junction between K0.5Na0.5SbO3 and Ba0.5Pb0.5Hf0.75Ti0.25O3 grown on K0.5Ag0.5NbO3(001) / an ML model of a dielectric-dependent hybrid + SOC (remark: this method failed a lab check) / hole barrier from the first layer into the second: -1.29 eV
intermetallic Zn2GaFeRu2 (space group P-3m1) / ML-DFT-r2SCAN / formation energy: -0.07 eV per atom